La4YNi4I4 [Fmm2] / ML-HSE06 hybrid DFT / predicted E$_{gap}$ 0.0 eV
tetragonal Mg$_{2}$HgGe$_{3}$As$_{2}$P$_{4}$ [I$\bar{4}$2d] / ML-HSE06 hybrid DFT / predicted E$_{gap}$ 1.7 eV
cubic TaInSr$_{2}$O$_{6}$ [Fm$\bar{3}$m] / ML-HSE06 hybrid DFT / predicted E$_{gap}$ 5.8 eV
monoclinic Cs$_{4}$Ca$_{8}$CuAs$_{7}$Au$_{2}$ [C2] / ML-DD-r2SCANH / predicted E$_{gap}$ 1.7 eV
Hf3Sn2S8 [Pbam] / ML-HSE06 hybrid DFT / predicted E$_{gap}$ 1.4 eV
K8Ta4CuAg3S16 [Fddd] / ML-GW (G0W0@r2SCAN) / predicted E$_{gap}$ 3.6 eV
rhombohedral sulfur trioxide [R$\bar{3}$c] / ML-evGW0 / predicted E$_{gap}$ 5.1 eV
monoclinic Np$_{2}$LuK$_{3}$O$_{9}$ [Cm] / ML-HSE06 hybrid DFT / predicted E$_{gap}$ 3.0 eV
monoclinic ordered KBr$_{0.75}$Cl$_{0.25}$ [Cm] / ML-HSE06 hybrid DFT / predicted E$_{gap}$ 5.6 eV
monoclinic gold(III) phosphate [C2/c] / ML-HSE06 hybrid DFT / predicted E$_{gap}$ 3.6 eV
InSiAgRh2Se7 [Fd-3m] / ML-HSE06 hybrid DFT / predicted E$_{gap}$ 1.1 eV
orthorhombic Sc$_{3}$Sn$_{4}$O$_{12}$ [Aem2] / ML-HSE06 hybrid DFT / predicted E$_{gap}$ 0.1 eV
tetragonal AlScP$_{2}$ [I$\bar{4}$2d] / ML-HSE06+D3 / predicted E$_{gap}$ 2.0 eV
monoclinic BiSrNaSe$_{3}$ [C2/m] / ML-HSE06 hybrid DFT / predicted E$_{gap}$ 2.1 eV
tetragonal CdCsBr$_{2}$Cl [P4/mmm] / ML-HSE06 hybrid DFT / predicted E$_{gap}$ 2.1 eV
triclinic TiY$_{2}$Ca$_{2}$Si$_{3}$O$_{13}$ [P$\bar{1}$] / ML-HSE06 hybrid DFT / predicted E$_{gap}$ 5.1 eV
hexagonal La$_{10}$Sb$_{3}$Te$_{3}$ [P$\bar{6}$2m] / ML-HSE06 hybrid DFT / predicted E$_{gap}$ 0.0 eV
orthorhombic Bi$_{2}$Zn$_{2}$O$_{7}$ [Imma] / ML-HSE06 hybrid DFT / predicted E$_{gap}$ 0.7 eV
trigonal Ti$_{8}$ZnCa$_{7}$Te$_{8}$O$_{48}$ [P312] / ML-DD-r2SCANH with spin-orbit coupling / predicted E$_{gap}$ 5.4 eV
triclinic Li$_{18}$As$_{6}$O$_{25}$ [P1] / ML-HSE06 hybrid DFT / predicted E$_{gap}$ 5.8 eV
triclinic C$_{24}$H$_{18}$N$_{4}$ [P$\bar{1}$] / ML-HSE06 hybrid DFT / predicted E$_{gap}$ 2.7 eV
tetragonal BeZnTe$_{2}$ [P$\bar{4}$m2] / ML-HSE06 hybrid DFT / predicted E$_{gap}$ 2.5 eV
K3Ag2Br7 [I4/mmm] / ML-HSE06 hybrid DFT / predicted E$_{gap}$ 0.0 eV
tetragonal BaHg$_{2}$AgSe$_{4}$ [I$\bar{4}$] / ML-HSE06 hybrid DFT / predicted E$_{gap}$ 0.0 eV
triclinic Pd$_{3}$Cu$_{4}$Mn$_{2}$S$_{12}$ [P$\bar{1}$] / ML-HSE06 hybrid DFT / predicted E$_{gap}$ 0.0 eV
monoclinic RhBa$_{4}$S [C2/m] / ML-HSE06 hybrid DFT / predicted E$_{gap}$ 0.0 eV
trigonal MoCo$_{2}$HfF$_{11}$ [P3$_{2}$21] / ML-HSE06 hybrid DFT / predicted E$_{gap}$ 4.0 eV
PrSiP3 [Pna21] / ML-HSE06 hybrid DFT (remark: 4f levels left out) / predicted E$_{gap}$ 0.9 eV
monoclinic V$_{4}$Li$_{3}$K$_{3}$As$_{2}$O$_{18}$ [C2/c] / ML-HSE06 hybrid DFT / predicted E$_{gap}$ 4.7 eV
rhombohedral Zn$_{3}$Fe$_{2}$Te$_{6}$O$_{18}$ [R3m] / ML-HSE06 hybrid DFT / predicted E$_{gap}$ 3.4 eV
tetragonal Zn$_{3}$In$_{6}$SiSn$_{2}$P$_{12}$ [P$\bar{4}$] / ML-HSE06 hybrid DFT / predicted E$_{gap}$ 1.7 eV
W18ReS35 [P3m1] / ML-HSE06 hybrid DFT / predicted E$_{gap}$ 1.1 eV